# Machine-learning estimates for possibly hypothetical materials (not simulated directly)

Formula & Symmetry & Case & Method & Remark & Result \\
\hline
Rb10Li2Zn3O10 & P4212 & - & ML-r2SCAN & - & electron band mass 1.72 mₑ \\
Ti$_{2}$Ga$_{3}$ on top of germanium(110) & - & - & ML-r2SCAN with HSE06 band edges & this method failed a lab check & electron barrier height 0.48 eV \\
lanthanum nickel molybdenum nitride (La$_{5}$Ni$_{4}$Mo$_{5}$N$_{6}$) & Cm, #8 & - & ML-r2SCAN+rVV10 & - & predicted bandgap 0.00 eV \\
Bi2TiSe2 & R-3m & (0001) surface & ML-r2SCAN+rVV10 & - & E$_{surf}$ 0.23 J/m² \\